Surrogate-model predictions for real and hypothetical materials:

## PtTe (0001) grown on HfSi (110)
ML-r²SCAN+rVV10 results
remark: this method failed a lab check
work of separation: 1.3 J/m²

## Zr3Si (100) grown on Rb2PtS2 (011)
ML-r²SCAN+rVV10 results
remark: this method failed a lab check
work of separation: 1.4 J/m²

## Sr2Ta2O7 (010) grown on LuN (100)
ML-r²SCAN+rVV10 results
remark: this method failed a lab check
work of separation: 0.9 J/m²

## CaO (100) grown on SrCu2O2 (101)
ML-r²SCAN+rVV10 results
remark: this method failed a lab check
work of separation: 1.0 J/m²

## P4/mmm MnGa(001) on Pmmn Cu3Al(001)
ML-r²SCAN+rVV10 results
remark: this method failed a lab check
work of separation: 3.3 J/m²

## NiSi2 (110) grown on Cu2HgSiSe4 (010)
ML-r²SCAN+rVV10 results
remark: this method failed a lab check
work of separation: 0.7 J/m²

## R-3m PtCoO2(0001) on P-3m1 BaMg2P2(0001)
ML-r²SCAN+rVV10 results
remark: this method failed a lab check
work of separation: 3.4 J/m²

## RuAs2 (101) grown on TiAl3 (001)
ML-r²SCAN+rVV10 results
remark: this method failed a lab check
work of separation: 3.6 J/m²

## ThOSe (001) grown on ScPt3 (100)
ML-r²SCAN+rVV10 results
remark: this method failed a lab check
work of separation: 2.1 J/m²

## F-43m LuNiSb(110) on Pm-3n W(100)
ML-r²SCAN+rVV10 results
remark: this method failed a lab check
work of separation: 3.5 J/m²

## Ga2AsP (100) [zincblende (110)] grown on Si3Ge (210) [diamond structure (310)]
ML-r²SCAN+rVV10 results
remark: this method failed a lab check
work of separation: 2.3 J/m²

## CaF2 (110) grown on MgB2 (10-11)
ML-r²SCAN+rVV10 results
remark: this method failed a lab check
work of separation: 0.9 J/m²

## Ti3AlC2 (0001) grown on Pd4Se (100)
ML-r²SCAN+rVV10 results
remark: this method failed a lab check
work of separation: 5.2 J/m²

## NiS (11-20) grown on Ta2O5 (100)
ML-r²SCAN+rVV10 results
remark: this method failed a lab check
work of separation: 0.6 J/m²

## LaS (100) grown on ZnPdF6 (0001)
ML-r²SCAN+rVV10 results
remark: this method failed a lab check
work of separation: 5.1 J/m²

## Im-3m W(110) on Cmcm NiB(111), fit 3
ML-r²SCAN+rVV10 results
remark: this method failed a lab check
work of separation: 4.9 J/m²

## P42/mnm TaO2(100) on Pm-3m LaCd(111)
ML-r²SCAN+rVV10 results
remark: this method failed a lab check
work of separation: 1.8 J/m²

## Pd (100) grown on Bi2O2Te (101)
ML-r²SCAN+rVV10 results
remark: this method failed a lab check
work of separation: 1.8 J/m²

## Fm-3m Ni(100) on Pm-3m NdCd(110)
ML-r²SCAN+rVV10 results
remark: this method failed a lab check
work of separation: 3.3 J/m²

## TbZn (110) grown on hexagonal Si3N4 (10-10)
ML-r²SCAN+rVV10 results
remark: this method failed a lab check
work of separation: 3.1 J/m²

## YSF (10-10) grown on BaF2 (110)
ML-r²SCAN+rVV10 results
remark: this method failed a lab check
work of separation: 0.6 J/m²

## GaSb (110) grown on ZnSiAs2 (110)
ML-r²SCAN+rVV10 results
remark: this method failed a lab check
work of separation: 0.8 J/m²

## Fd-3m ZnAl2O4(110) on P4/mbm Nb3Si2(110)
ML-r²SCAN+rVV10 results
remark: this method failed a lab check
work of separation: 2.5 J/m²

## CaPtO3 (011) grown on Mg3Nb6O11 (01-12)
ML-r²SCAN+rVV10 results
remark: this method failed a lab check
work of separation: 3.3 J/m²

## AlGaAs2 (100) [zincblende (110)] grown on CaSc2O4 (100)
ML-r²SCAN+rVV10 results
remark: this method failed a lab check
work of separation: 0.9 J/m²

## ZnGeP2 (100) grown on KF (100)
ML-r²SCAN+rVV10 results
remark: this method failed a lab check
work of separation: 0.2 J/m²

## AgYTe2 (101) grown on ZnF2 (110)
ML-r²SCAN+rVV10 results
remark: this method failed a lab check
work of separation: 0.8 J/m²

## Gd3BiO3 (100) grown on La2Hf2O7 (110)
ML-r²SCAN+rVV10 results
remark: this method failed a lab check
work of separation: 1.1 J/m²

## cubic GeTe (100) grown on BP (110)
ML-r²SCAN+rVV10 results
remark: this method failed a lab check
work of separation: 1.1 J/m²

## Cs (110) grown on Cu2SnTe3 (010)
ML-r²SCAN+rVV10 results
remark: this method failed a lab check
work of separation: 0.9 J/m²

## V8N (110) grown on LaScO3 (100)
ML-r²SCAN+rVV10 results
remark: this method failed a lab check
work of separation: 2.4 J/m²

## MnIr (101) grown on Nb3Si2 (100)
ML-r²SCAN+rVV10 results
remark: this method failed a lab check
work of separation: 4.1 J/m²